These calculated values have been blurred a little, so none is exact

Calculations on diffusion of interstitial vanadium in α-quartz silicon dioxide in P3221 (2+ charge state, unpaired electrons: 3) with approximate HSE06 hybrid DFT yield a migration barrier (along [0 0 1]) of 0.24 eV. With approximate r2SCAN meta-GGA, we obtain for vacancy-assisted diffusion of substitutional Y on Al sites in θ-aluminium oxide in C2/m (3- charge state) a migration barrier (along [0 1 0]) of 3.3 eV. Calculations on diffusion of interstitial Fe in zinc blende aluminium arsenide in F-43m (1+ charge state, unpaired electrons: 3) with approximate HSE06 hybrid DFT yield a migration barrier (in all three dimensions) of 0.35 eV.